# Estimates from a network trained on simulations for possibly hypothetical materials

Within ML-r2SCAN+rVV10 with HSE06 band edges, Ni(001) on LaOBr(001) is found to have an electron Schottky barrier of 1.4 eV.